Surrogate-model predictions for possibly hypothetical materials (not simulated directly).

[ML-r2SCAN+rVV10 with HSE06 band edges] GeS2 in P63mc, S on Ge's site, in the growth that favours it most (remark: further charges may be stable): formation energy with Fermi level in mid gap = 1.63 eV
[ML-r2SCAN with HSE06 band edges] ZnSnO3 in No. 148, nitrogen-on-oxygen substitution, under the most favorable growth conditions for the defect (remark: further charges may be stable): formation energy with Fermi level in mid gap = 2.94 eV
[ML-r2SCAN+rVV10 with HSE06 band edges] Ba2SiTe4 in No. 11, thulium-on-barium substitution, under the most favorable growth conditions for the defect (remark: further charges may be stable): formation energy with Fermi level in mid gap = 1.45 eV
[an ML model of the study of a defect (r2SCAN+rVV10, against HSE06's band edges)] CdZnS2 in No. 31, antimony-on-sulfur substitution (remark: further charges may be stable): defect's formation energy in mid-gap, under the growth that favours it = 1.54 eV
[ML-r2SCAN+rVV10 with HSE06 band edges] Zn2SnS4 in No. 111, antisite tin on the zinc sublattice, under the most favorable growth conditions for the defect (remark: further charges may be stable): formation energy with Fermi level in mid gap = 0.87 eV
[ML-r2SCAN with HSE06 band edges] SrCuSF in No. 129, copper monovacancy, under the most favorable growth conditions for the defect (remark: further charges may be stable): formation energy with Fermi level in mid gap = -0.63 eV
[ML-r2SCAN with HSE06 band edges] SrTaF7 in No. 11, lanthanum-on-strontium substitution, under the most favorable growth conditions for the defect (remark: further charges may be stable): formation energy with Fermi level in mid gap = -2.09 eV
[an ML model of the study of a defect (r2SCAN+rVV10, against HSE06's band edges, with one trapped carrier's self-interaction removed)] PbSnP4N8 in No. 160, carbon-on-phosphorus substitution (remark: further charges may be stable): defect's formation energy in mid-gap, under the growth that favours it = 2.47 eV